1. Ag(100)/monolayer SnSe₂: ML-r2SCAN+rVV10 unrelaxed work of separation W_sep 1.10 J m⁻²
2. amorphous Ta79Ge18Bi3 oxide: ML-r2SCAN+rVV10 (remark: a learned potential made the glass) formation energy E_f -2.78 eV/atom
3. GaN/a-TiO₁.₂₂Sb₀.₅₂ interface: ML-r2SCAN with hybrid band edges (remark: a learned potential made the glass; this method failed a lab check) CBO (insulator relative to the semiconductor) 0.47 eV
4. magnesium tungsten oxide (MgWO₄) (space group P2/c, monoclinic), W self-interstitial (Wᵢ), in the growth regime where the defect forms most readily: ML-r2SCAN with HSE06 band edges (remark: further charges may be stable) formation energy with the Fermi level at midgap 0.91 eV
5. Mo5Si3 on AlN(10-10): ML-r2SCAN with HSE06 band edges (remark: this method failed a lab check) Schottky barrier height for electrons 2.49 eV
6. a-Al₀.₇₂Si₀.₂₈O₀.₅₀₅N₀.₇₅₇: ML-r2SCAN+rVV10 (remark: a learned potential made the glass) formation energy E_f -1.98 eV/atom
7. P6/mmm LaGa2(0001) on P3221 SiO2(01-11), fit 2: ML-r2SCAN+rVV10 (remark: this method failed a lab check) W_sep 2.49 J m⁻²
8. indium(II) oxide (InO) (space group P6̄2m, hexagonal), In and O on each other's sites, charge: 0: ML-r2SCAN+rVV10 formation energy of a pair of neighbouring anti-site defects 7.95 eV
9. Mg₉Fe₃Ga₈Si₁₂O₄₈ (space group P1, triclinic): ML-r2SCAN+U estimated bandgap 2.92 eV
10. MgSi₇C₇ (space group P3m1, trigonal): ML-r2SCAN meta-GGA static relative permittivity 10.9
11. amorphous As81Hf19 oxynitride with 25% N: ML-r2SCAN with HSE06's shift (remark: a learned potential made the glass; this method failed a lab check) estimated Tauc gap energy E_T 3.61 eV
12. yttrium orthoscandate (YScO₃) (space group Pnma, orthorhombic): ML-r2SCAN meta-GGA ion-clamped dielectric constant 4.33